Surrogate-model predictions

Crystal	Method	Remark	Result
Fm-3m NaI(100) on R-3m RbHoO2(0001)	surrogate r²SCAN+rVV10	-	work of interfacial separation 0.17 J/m2
Co(0001) [P6<sub>3</sub>/mmc]/BiF<sub>3</sub>(010) [Pnma] interface	surrogate r²SCAN+rVV10	this method failed a lab check: work of separation	work of interfacial separation 0.75 J/m2
GaN(10-10) [P6<sub>3</sub>mc]/ZnGa<sub>2</sub>S<sub>4</sub>(100) [I-4] interface	surrogate r²SCAN+rVV10	-	work of interfacial separation 0.42 J/m2
R-3c FeBO3(10-11) on Pnma PbBr2(100)	surrogate r²SCAN+rVV10	-	work of interfacial separation 0.65 J/m2
Im-3m Na(100) on Pm-3m RuAl(110)	surrogate r²SCAN+rVV10	-	work of interfacial separation 1.36 J/m2
MoN(10−10) (δ-MoN type) covered by Al(111)	surrogate r²SCAN+rVV10	this method has passed no lab check, and failed one on pairs that react	work of separation (WoS) 2.22 J/m2
W(111) [Im-3m]/TaIr<sub>3</sub>(100) [Pm-3m] interface	surrogate r²SCAN+rVV10	-	work of interfacial separation 5.44 J/m2
Al(111) on MoB2(10−14) (rhombohedral MoB2 structure)	surrogate r²SCAN+rVV10	this method has passed no lab check, and failed one on pairs that react	work of separation (WoS) 2.68 J/m2
R-3m PdCoO2(0001) on Cmcm TaB(001)	surrogate r²SCAN+rVV10	-	work of interfacial separation 5.41 J/m2
Fm-3m AcH2(111) on P-3m1 Ni2In3(0001)	surrogate r²SCAN+rVV10	-	work of interfacial separation 2.14 J/m2
Im-3m Cr(100) on R-3m Sr3P2O8(01-12)	surrogate r²SCAN+rVV10	this method failed a lab check: work of separation	work of interfacial separation 0.93 J/m2
Au(100) [Fm-3m]/TiW(100) [Fd-3m] [bcc (100)] interface	surrogate r²SCAN+rVV10	-	work of interfacial separation 3.93 J/m2